## Ti4C3 (Cmmm)
ML-r2SCAN results
mean sound velocity vm: 6.1 km/s

## Ni32Mo16OsPt6Rh4 (P3m1)
ML-OFR2 results
maximum local moment m_max: 0.4 μ_B

## Ca2MnO3 (P-1)
ML-r2SCAN results
linear pressure coefficient of Eg: 13 meV/GPa

## SbTe2 (C2/m)
ML-r2SCAN + spin-orbit coupling results
hole-band spin splitting: 0.0 meV

## As3In (Pmmn)
ML-r2SCAN+rVV10 results
percentage of solar radiation absorbed by an opaque slab: 50 %

## Ca3H9La (Cm)
ML-r2SCAN results
highest zone-center longitudinal optical phonon frequency: 1293 1/cm

## HfWZr2 (F-43m)
ML-r2SCAN results
percentage of solar radiation absorbed by an opaque slab: 38 %

## Sc2NiRhCu2Ga2 (P-4m2)
ML-r2SCAN results
largest intraband plasma frequency: 4.7 eV